Estimated by a model fitted to DFT

Within ML-r2SCAN+rVV10, the chromium monoboride (111)/cubic germanium telluride (100) interface (remark: this method failed a lab check: work of separation) is found to have a work of separation W_sep of 1.7 J/m2. Within ML-r2SCAN+rVV10, the PtSb(10-11)/β-Co(111) interface is found to have a work of separation W_sep of 2.9 J/m2. P6/mmm BaAg5(0001) on P-6m2 TaN(11-20) was studied in ML-r2SCAN+rVV10, where its work of separation W_sep equals 2.7 J/m2. the RbNdS2(10-14)/RbSmSe2(10-14) interface was studied in ML-r2SCAN+rVV10, where its work of separation W_sep equals 0.9 J/m2.